1. Ir8OLa7 (space group Fm-3m, No. 225), (100) surface plane: ML-r2SCAN meta-GGA r²SCAN adsorption energy of OH -1.54 eV
2. CuSnAs2 (space group Pmn2_1, No. 31): ML-r2SCAN+rVV10 estimated VBM–CBM gap 0.00 eV
3. VMnGa2 (space group Fm-3m, No. 225): ML-r2SCAN, quasi-harmonic to first order r2SCAN-calculated average linear thermal expansivity at T = 300 K 16.3 10⁻⁶/K
4. Sr0.5Pb0.5ZrO3–YIn0.5Lu0.5O3 heterointerface on a (001) Ba0.5Pb0.5Zr0.5Sn0.5O3 substrate: an ML model of a dielectric-dependent hybrid + SOC (remark: this method failed a lab check) barrier height for electrons going from the first layer to the second layer 0.69 eV
5. amorphous Si68Sr24Ba8 oxynitride with 15% N: ML-r2SCAN+rVV10 (remark: a learned potential made the glass) tensile modulus 73 GPa
6. CuO2P3 (space group Cmcm, No. 63), phosphorus vacancy defect: ML-HSE06 hybrid DFT (remark: further charges may be stable) (0/-) thermodynamic transition level above the valence band edge 0.96 eV
7. Na2ThF6 (space group P-62m, No. 189), at T = 300 K: ML-r2SCAN meta-GGA lattice thermal conductivity κl in the absence of isotopic disorder 1.85 W/m·K
8. GdBiCr2O8 (space group Imm2, No. 44), at T = 300 K: ML-r2SCAN+U lattice thermal conductivity κl in the absence of isotopic disorder 2.31 W/m·K
9. Ca3Cd2O5 (space group R-3m, No. 166), (21-34) surface plane: ML-r2SCAN meta-GGA VBM depth below vacuum 4.44 eV
10. Au2O2S (space group P6_3/mmc, No. 194), (10-10) surface plane: ML-r2SCAN+rVV10 surface energy 0.40 J/m^2
11. Sr2NbOsO6 (space group R-3, No. 148): ML-r2SCAN+U (remark: without LO-TO splitting) highest optical phonon frequency at Γ 805 cm-1
12. CdZnTi2Sb4 (space group I-4, No. 82), (130) surface plane: ML-r2SCAN meta-GGA VBM depth below vacuum 4.73 eV